crystal, space group, case, functional, E_form [eV]
Ra9Hg2S9, I4/mmm, "neutral S vacancy, S-rich", ML-r2SCAN+rVV10, 4.0
SrAu₆Al₄, "P6̄m2, hexagonal", "neutral Va_Al defect, Al-rich regime", ML-r2SCAN, 1.1
LaAs, F-43m, "neutral La vacancy, La-rich", ML-r2SCAN+rVV10, 6.1
zinc tin nitride (ZnSnN₂), "I4̄2d, tetragonal", "neutral Va_Sn defect, Sn-rich regime", ML-r2SCAN, 5.2
SnO3, P63/mmc, "neutral O vacancy, O-rich", ML-r2SCAN, 0.9
ScFePt₂, "P4/mmm, tetragonal", "neutral Va_Fe defect, Fe-rich regime", ML-r2SCAN, 0.8
TaTi3C, Pmn21, "neutral C vacancy, C-rich", ML-r2SCAN, 2.7
Ba3SnIr2O9, C2/c, "neutral Ba vacancy, Ba-rich", ML-r2SCAN, 6.8
Pb₄(CO₃)F₆·Li₂O, "P2₁/m, monoclinic", "neutral Va_F defect, F-rich regime", ML-r2SCAN+rVV10, 5.0
Tb₂Sb₂Hg, "C2/c, monoclinic", "neutral Va_Tb defect, Tb-rich regime", ML-PBEsol, 3.4
PrSmTe3, Pnma, "neutral Sm vacancy, Sm-rich", ML-r2SCAN+rVV10, 5.8
La₈In₃, "C2/m, monoclinic", "neutral Va_In defect, In-rich regime", ML-r2SCAN, 2.4
MgSiAs2, Pna21, "neutral Si vacancy, Si-rich", ML-r2SCAN, 2.8
Ru₅Zn₄, "P6₃/mcm, hexagonal", "neutral Va_Zn defect, Zn-rich regime", ML-r2SCAN, 1.4
AuTlSeS, "Cc, monoclinic", "neutral Va_S defect, S-rich regime", ML-r2SCAN+rVV10, 1.3
CsCa(CO3)2, C2/c, "neutral O vacancy, O-rich", ML-r2SCAN, 0.3